ML estimates for real and hypothetical materials (not calculations).

When Ca3TiFe3AuO10 (Fdd2) is calculated with ML-r²SCAN+U, the B/G is 2.66.

We ran ML-r²SCAN on Ca1 Cr1 Hf1 O6 (P-31c) and found that its B/G is 2.32.

When B5 Ir3 Rh2 (Imm2) is calculated with ML-r²SCAN, the B/G is 2.41.

When Nb1 Te3 V1 (P3m1) is calculated with ML-r²SCAN+rVV10, the B/G is 1.54.

When Fe8 Sn4 Y3 (P6_3mc) is calculated with ML-r²SCAN, the B/G is 1.96.

When Ca1 K6 S7 Sb2 (C2) is calculated with ML-r²SCAN+rVV10, the B/G is 1.65.

When Ge1 Rh4 Sb3 (Pm) is calculated with ML-r²SCAN, the B/G is 2.34.

When Zr6Sn2Si (P-62m) is calculated with ML-r²SCAN, the B/G is 1.80.

We ran ML-r²SCAN on Al4 La2 Ni1 Zn3 (P-4m2) and found that its B/G is 1.81.

We ran ML-r²SCAN on Cu4 Ni1 Ru6 V4 Zr3 (Pmma) and found that its B/G is 2.36.

We ran ML-r²SCAN on Au3 Ga6 Sc4 Zn3 Zr8 (C2/m) and found that its B/G is 1.91.

We ran ML-r²SCAN+rVV10 on B1 H8 N4 Rb1 (P4/n) and found that its B/G is 1.90.

When As1 La1 N1 Zn2 (Cmcm) is calculated with ML-r²SCAN, the B/G is 1.92.

We ran ML-r²SCAN on Ir1 Pt1 Sc2 Sr1 (P4/nmm) and found that its B/G is 3.20.

We ran ML-r²SCAN on ZnCo2(SeO3)2Cl2 (P21) and found that its B/G is 2.16.

We ran ML-r²SCAN on Ba2 Ge6 N2 O12 Sr1 (P-3) and found that its B/G is 1.95.